Estimates for ideal, clean interfaces

## cubic V3Sb(111)/rhombohedral Sr2NI(0001)
surrogate r²SCAN+rVV10 results
remark: this method failed a lab check: work of separation
work of separation (WoS): 0.6 J/m2

## orthorhombic ZrPtGe(001)/cubic FeCo(110)
surrogate r²SCAN+rVV10 results
work of separation (WoS): 3.6 J/m2

## tetragonal ZnF2(100)/cubic KMgF3(110)
surrogate r²SCAN+rVV10 results
work of separation (WoS): 1.2 J/m2

## hexagonal Tc(10-11)/MAX-phase Zr2InN(0001)
surrogate r²SCAN+rVV10 results
work of separation (WoS): 5 J/m2